Output of a DFT surrogate.

According to ML-DFT (r2SCAN), Ni3Pd4Ac2 (space group I-4m2) has a compression modulus of 115 GPa.
According to ML-DFT (r2SCAN), Ta2HfSi6 (space group C222) has a compression modulus of 179 GPa.
According to ML-DFT (PBEsol), Fe11ThSi (space group P4/nmm) has a compression modulus of 172 GPa.
According to ML-DFT (r2SCAN), Al5Co3Y2 (space group Ibam) has a compression modulus of 104 GPa.